Rough figures, taken from calculations and perturbed at random.

According to approximate r²SCAN+rVV10 with HSE06 band edges, the conduction offset (film less substrate) for KAs(001) on MgSb₂O₆(100) equals about 1.29 eV.
System: Pa-3 MgSe2(100) on Fm-3m CaTe(100); functional: approximate r²SCAN+rVV10 with HSE06 band edges; conduction offset (film less substrate): 0.2 eV.
The predicted conduction offset (film less substrate) for Cmcm BaPdS2(110) on I-42d CuGaSe2(101), using approximate r²SCAN+rVV10 with HSE06 band edges, is about -0.55 eV.
The conduction offset (film less substrate) for Cs₂PtC₂(112̄0) on In₂O₃(100), according to approximate r²SCAN+rVV10 with HSE06 band edges, is about 2.2 eV.
For RbTbSe₂(101̄4) on NbRuSb(110) (remark: 4f levels left out), the approximate r²SCAN+rVV10 with HSE06 band edges conduction offset (film less substrate) is 0.46 eV.
The approximate r²SCAN+rVV10 with HSE06 band edges functional places the conduction offset (film less substrate) for Pnma Ca2Sn(001) on P-3m1 HfS2(0001) at 0.29 eV.
Here the conduction offset (film less substrate) for LaNbO₄(110) on Ba₂OTe(001) is given by approximate r²SCAN+rVV10 with HSE06 band edges as 0.70 eV.
System: Pnma Cd2GeAs4(100) on C2/c SrSiO3(10-1); functional: approximate r²SCAN+rVV10 with HSE06 band edges; conduction offset (film less substrate): about -1.60 eV.
Our approximate r²SCAN+rVV10 with HSE06 band edges estimate of the conduction offset (film less substrate) for Pbcm PbO(100) on Pmmm KAuO2(011) is about 0.90 eV.
The approximate r²SCAN+rVV10 with HSE06 band edges number for the conduction offset (film less substrate) of CaPdF₆(011̄2) on ferroelectric orthorhombic ZrO₂(210) is -3.05 eV.
Turning to Ca₃VN₃(010) on SiO₂(101) (P4₁2₁2), the approximate r²SCAN+rVV10 with HSE06 band edges conduction offset (film less substrate) amounts to about -1.19 eV.
For BaAgSb(0001) on Bi₂Se₃(0001), the conduction offset (film less substrate) at the approximate r²SCAN+rVV10 with HSE06 band edges level of theory is 1.9 eV.
Our approximate r²SCAN+rVV10 with HSE06 band edges estimate of the conduction offset (film less substrate) for Cs₂PtC₂(112̄0) on BeS(110) is about 0.05 eV.
In approximate r²SCAN+rVV10 with HSE06 band edges, the conduction offset (film less substrate) associated with AlGaN₂(110) [wurtzite (10-10)] on ZrS₂(0001) is 2.8 eV.
We report the approximate r²SCAN+rVV10 with HSE06 band edges conduction offset (film less substrate) for Mg₂GeO₄(111) on MgBe₂N₂(0001) as about -3.0 eV.
